## orthorhombic Ba3Pr2Ga3H21 (C222)
ML-r2SCAN results
G: 20 GPa

## monoclinic Ti16Ge7Sb7MoC3 (Pm)
ML-PBEsol results
G: 69 GPa